ML-r2SCAN gives Y3Ga3Fe2Sb9Rh3(51-1) [#12] a work function φ of 4.30 eV.
ML-r2SCAN+rVV10 gives the (10-14) surface of GdAl [R-3m] a work function φ of 3.37 eV.